Estimates, from a fitted model

For each compound: ML-estimated cell parameter c [nm]; ML-estimated Debye temperature θ_D [K]
P-6m2 H<sub>10</sub>N<sub>3</sub>I | 0.58 241
R3m Mn<sub>3</sub>PH<sub>12</sub>C<sub>6</sub>O | 1.17 383
R-3c Ba<sub>3</sub>NiTiO<sub>6</sub> | 1.34 356
P4/nmm YMnSbO | 0.98 273
R-3m PbBi<sub>2</sub>O<sub>4</sub> | 1.17 185
R3 Pb0.95Fe0.03V1.97Ti0.05Ta0.01O6 | 0.84 319
P6<sub>3</sub>/m CTl<sub>2</sub>Pb<sub>3</sub>O<sub>9</sub> | 0.80 194
P-4c2 NaV0.85Fe0.15F6 | 1.16 266